Machine-learning estimates, not calculations

The P_N-C_i pair in cubic BN was studied in ML-estimated HSE06 (remark: shallow levels aren't counted), where its +2/+1 level relative to the VBM equals 1.38 eV.
A lithium atom occupying a scandium site paired with a zirconium atom occupying a scandium site in cubic Sc2O3 (space group Ia-3) was studied in ML-HSE06 (remark: shallow levels aren't counted), where its +2/+1 thermodynamic level (from VBM) equals 0.45 eV.
Within estimated HSE06, the nearest-neighbour configuration of the In-on-Ga substitution and C substituting for Ga in β-Ga2O3 (remark: shallow levels aren't counted) is found to have a +2/+1 level relative to the VBM of 0.43 eV.
Within surrogate HSE06, Te on C's site next to interstitial H in 4H-SiC (remark: shallow levels aren't counted) is found to have a transition level above valence band (+1/-1) of 2.97 eV.
Te at a site normally held by O with one Li atom in place of a host Y atom as its nearest neighbour in cubic Y2O3 (space group Ia-3) was studied in ML-HSE06 (remark: shallow levels aren't counted), where its ε(0/-2) referenced to the valence band edge equals 2.59 eV.
Within ML-estimated HSE06, Sb on Al's site next to Se on O's site in θ-Al2O3 (remark: shallow levels aren't counted) is found to have a 0/-2 ionization level above the VBM of 6.09 eV.
Within surrogate HSE06, a complex of Se in place of one Si atom and an extra, interstitial Li atom in diamond cubic Si (space group Fd-3m) (remark: shallow levels aren't counted) is found to have a transition level above valence band (+1/0) of 1.09 eV.
Within ML-predicted HSE06, Mg on Ti's site next to interstitial F in rutile (TiO2) (remark: shallow levels aren't counted) is found to have a ε(-1/-2) above the valence band maximum of 0.81 eV.
Within estimated HSE06, a nearest-neighbor pair of a nitrogen atom at an interstitial site and lanthanum replacing a hafnium atom in monoclinic HfO2 (remark: shallow levels aren't counted) is found to have a ε(0/-1) above the valence band maximum of 2.84 eV.
A nearest-neighbor pair of a vacant Hf site and Zr substituting for Si in HfSiO4 (space group I41/amd) was studied in ML-HSE06 (remark: shallow levels aren't counted), where its +1/0 level relative to the VBM equals 0.95 eV.
Within ML-predicted HSE06, the Ga_Ge-Cr_i pair in diamond-cubic Ge (space group Fd-3m) (remark: shallow levels aren't counted) is found to have a thermodynamic charge transition level (+1/0) from the valence band of 0.41 eV.
Within ML-predicted HSE06, interstitial Cu next to interstitial Na in diamond (remark: shallow levels aren't counted) is found to have a transition level for +1/0 relative to the VBM of 3.07 eV.
Within ML-estimated HSE06, Ga substituting for Sn as a nearest neighbour of Ni at an interstitial site in rutile SnO2 (space group P42/mnm) (remark: shallow levels aren't counted) is found to have a transition level above valence band (+2/+1) of 0.54 eV.
Within ML-estimated HSE06, Hf on Ga's site next to W on Zn's site in InGaZnO4 (space group P2/m) (an ordered alloy) (remark: shallow levels aren't counted) is found to have a +5/+4 thermodynamic level (from VBM) of 1.32 eV.
Within estimated HSE06, the W-on-Zr substitution paired with interstitial H at nearest-neighbour distance in monoclinic ZrO2 (space group P21/c) (remark: shallow levels aren't counted) is found to have a ε(-1/-2) − E_V of 4.95 eV.
Within surrogate HSE06, a sodium atom at an interstitial site beside sodium in place of one boron atom in cubic BAs (remark: shallow levels aren't counted) is found to have a +1/0 ionization level above the VBM of 0.28 eV.
The Cd_Si-Sc_Si complex in zinc-blende SiGe (space group F-43m) (an ordered alloy) was studied in ML-predicted HSE06 (remark: shallow levels aren't counted), where its ε(0/-1) referenced to the valence band edge equals 0.12 eV.
Within surrogate HSE06, substitutional Zn on the Si site as a nearest neighbour of C at an interstitial site in α-quartz SiO2 (remark: shallow levels aren't counted) is found to have a +1/0 level relative to the VBM of 2.89 eV.
Within ML-HSE06, a complex of Mn on the Al site and Nb in place of one Al atom in wurtzite AlN (space group P63mc) (remark: shallow levels aren't counted) is found to have a -1/-2 level relative to the VBM of 5.48 eV.
Substitutional Fe on the Zn site adjacent to a single Ga atom replacing Zn in wurtzite ZnO was studied in ML-estimated HSE06 (remark: shallow levels aren't counted), where its +2/+1 thermodynamic level (from VBM) equals 1.32 eV.
A nearest-neighbor pair of tantalum at a zirconium site and substitutional magnesium on the hafnium sublattice in Hf0.5Zr0.5O2 in hafnia's polar orthorhombic form, with Hf and Zr in alternate (001) planes was studied in ML-estimated HSE06 (remark: shallow levels aren't counted), where its transition level above valence band (-3/-5) equals 5.48 eV.
Within estimated HSE06, the Si_Ga-Ti_Ga pair in zinc-blende GaAs (space group F-43m) (remark: shallow levels aren't counted) is found to have a E(+2/+1) − E_VBM of 0.39 eV.
Within estimated HSE06, a nearest-neighbor pair of an extra, interstitial nitrogen atom and a strontium atom occupying an indium site in cubic InP (space group F-43m) (remark: shallow levels aren't counted) is found to have a location of ε(0/-1) above the valence band edge of 0.97 eV.